# A fitted model's guesses for known or invented materials

Hf₃Mg₂Rh₃Tl (Amm2, orthorhombic) by ML-r²SCAN => formation energy with spin-orbit coupling -0.57 eV/atom
Ba₃Ni₂O₆ (R3̄c, rhombohedral), neutral Ba-site vacancy (V_Ba), at the Ba-rich extreme by ML-r2SCAN+U => change of net moment -1.19 μB
stillwellite-type BaBPO₅ by ML-r²SCAN => largest longitudinal d 1.2 pC/N
Sr₃Os₂O₈ (C2, monoclinic) by ML-r2SCAN+U shifted to the HSE06 gap => birefringence at 589 nm 0.60
Na₂CdSnSe₄ (I4̄2m, tetragonal) by ML-r2SCAN+rVV10 and r2SCAN => largest clamped film e31f 0.69 C/m²
KLaTeO₆ (P3̄1c, trigonal) by ML-r2SCAN shifted to the HSE06 gap => refractive index at 589 nm (along c) 1.69
RbFe(IO₃)₄ (C2, monoclinic) by ML-r²SCAN => highest polar longitudinal frequency 848 cm-1
Mn₁₀Cr₁₅Ge₆B₉ (P4/mmm, tetragonal) by ML-r²SCAN => rms Fermi velocity 1.74 ×10⁵ m/s